Surrogate-model predictions

crystal & method & remark & separation work [J/m^2] \\
\hline
TaS2 (0001) [P63/mmc] on ScAl3N4 (010) [Cm] [wurtzite (11-20)] & estimated r2SCAN+rVV10 & this method failed a lab check: work of separation & 0.66 \\